Every entry in this file is a machine-learned estimate of what the listed functional would return, not a calculated or measured result. Some random noise has been added.

Applied to Te on Ge's site next to interstitial N in diamond-cubic Ge (Fd-3m), ML-DFT-HSE06 gives the binding energy Eb for neutral defects (energy released on pairing) as about 1.3 eV.
According to ML-DFT-HSE06, the complex binding energy (neutral pair from neutral constituents, energy cost of separating the pair) for a nearest-neighbor Zr$_{\mathrm{Ge}}$–v$_{\mathrm{Ge}}$ pair in germanium equals about 2.4 eV.
Q: What is the ML-DFT-HSE06 vacancy-dopant cluster binding energy (amount by which the neutral cluster lies below all its isolated neutral parts) for the Zn3BiV complex in Ge? A: about 5.0 eV.
The table lists the ML-DFT-HSE06 association energy for neutral defects (energy released on pairing) for the zinc–rhenium complex (Zn_i–Re_Si) in elemental silicon as 3.54 eV.
Result for a hafnium–strontium defect pair (HfSi–SrSi) in diamond cubic Si, ML-DFT-HSE06 level, binding energy E_b (neutral defects, positive means attraction): about 2.8 eV.
According to ML-DFT-HSE06, the interstitial-to-cluster binding energy for the Cl interstitial held at the N2V complex in diamond-cubic Ge (Fd-3m) (remark: all defects neutral) equals 3.4 eV.
The predicted binding energy E_b (neutral defects, positive = bound) for a fluorine–fluorine defect pair (F_Ge–F_Ge) in zinc-blende SiGe (ordered alloy phase), using ML-DFT-HSE06, is 1.64 eV.
Note on a substitutional Al impurity at the Si site paired with interstitial Pd (Al_Si–Pdᵢ) in zincblende SiGe (F-43m, ordered alloy): binding energy (positive if they attract) (between neutral defects) with ML-DFT-HSE06 is 1.5 eV.
